Estimated by a model fitted to DFT

## monoclinic HfO2 (P21/c), Mn on Hf's site next to S on O's site
ML-HSE results
remark: shallow levels aren't counted
(-3/-2) thermodynamic transition level above the valence band edge: 4.97 eV

## HfZrO4 (HZO) (#7), aluminum–manganese complex (Al(Zr)–Mn(i)), alloy in an ordered configuration
ML-HSE results
remark: shallow levels aren't counted
(+4/+5) thermodynamic transition level above the valence band edge: 0.83 eV

## 4H-SiC (P63mc), P on Si's site next to vanadium (V, which isn't a vacancy) on C's site
ML-predicted HSE results
remark: shallow levels aren't counted
(+1/+2) thermodynamic transition level above the valence band edge: 1.21 eV

## zinc-blende indium phosphide, gallium–nitrogen complex (Ga(P)–N(P))
estimated HSE results
remark: shallow levels aren't counted
(+2/+4) thermodynamic transition level above the valence band edge: 0.03 eV

## diamond cubic silicon, chlorine–lithium complex (Cl(i)–Li(i))
ML-predicted HSE results
remark: shallow levels aren't counted
(0/+1) thermodynamic transition level above the valence band edge: 0.82 eV

## wurtzite GaN (P63mc), interstitial F next to interstitial Li
ML-HSE results
remark: shallow levels aren't counted
(0/+2) thermodynamic transition level above the valence band edge: 0.28 eV

## α-alumina, magnesium–sulfur complex (Mg(Al)–S(O))
ML-HSE results
remark: shallow levels aren't counted
(0/+1) thermodynamic transition level above the valence band edge: 2.05 eV

## zinc-blende cadmium telluride (#216), germanium–yttrium complex (Ge(Cd)–Y(Cd))
surrogate HSE results
remark: shallow levels aren't counted
(+1/+3) thermodynamic transition level above the valence band edge: 0.55 eV

## α-quartz silica, scandium–hydrogen complex (Sc(Si)–H(i))
surrogate HSE results
remark: shallow levels aren't counted
(0/+1) thermodynamic transition level above the valence band edge: 0.52 eV

## β-silicon nitride, vacancy–oxygen complex (V(N)–O(i))
estimated HSE results
remark: shallow levels aren't counted
(+1/+2) thermodynamic transition level above the valence band edge: 0.18 eV

## 2H-molybdenum disulfide, nitrogen–silicon complex (N(S)–Si(Mo))
ML-predicted HSE results
remark: shallow levels aren't counted
(-1/0) thermodynamic transition level above the valence band edge: 0.21 eV

## alpha-germanium, fluorine–oxygen complex (F(Ge)–O(i))
ML-estimated HSE results
remark: shallow levels aren't counted
(-1/0) thermodynamic transition level above the valence band edge: 0.56 eV

## monoclinic zirconia, carbon–tungsten complex (C(O)–W(Zr))
ML-HSE results
remark: shallow levels aren't counted
(-1/0) thermodynamic transition level above the valence band edge: 4 eV

## zincite (zinc oxide), carbon–lithium complex (C(O)–Li(i))
estimated HSE results
remark: shallow levels aren't counted
(0/+1) thermodynamic transition level above the valence band edge: 1.41 eV

## rhombohedral perovskite lanthanum aluminate, lithium–zinc complex (Li(Al)–Zn(Al))
ML-estimated HSE results
remark: shallow levels aren't counted
(+1/+2) thermodynamic transition level above the valence band edge: 0.25 eV

## sinoite (disilicon dinitride oxide), tin–chromium complex (Sn(Si)–Cr(i))
ML-HSE results
remark: shallow levels aren't counted
(+1/+2) thermodynamic transition level above the valence band edge: 1.1 eV